Calculated results with some random noise added

According to approximate HSE06, the 1NN complex of a single Ga atom replacing Hf with the W-on-Hf substitution in HfZrO4 (Pc) (an ordered alloy) (remark: a level of Ga_Hf–W_Hf may be missing) has a ε(-1/-2) − E_V of 5.19 eV.